compound, method, remark, threshold voltage shift [V]
amorphous SiO2/HfO2 stack with an oxide layer whose cations are 75% lanthanum and 25% actinium, ML-r2SCAN, a learned potential made the glass; this method failed a lab check; the HfO2 is largely crystalline, -0.64
amorphous SiO2/HfO2 stack with an oxide layer whose cations are 50% lithium and 50% tellurium, ML-r2SCAN, a learned potential made the glass; this method failed a lab check; the HfO2 is largely crystalline, -0.94
amorphous SiO2/HfO2 stack with an oxide layer whose cations are 50% barium and 50% phosphorus, ML-r2SCAN, a learned potential made the glass; this method failed a lab check; the HfO2 is largely crystalline, -0.85
amorphous SiO2/HfO2 stack with an oxide layer whose cations are 50% lead and 50% ytterbium, ML-r2SCAN, a learned potential made the glass; this method failed a lab check; the HfO2 is largely crystalline, -0.62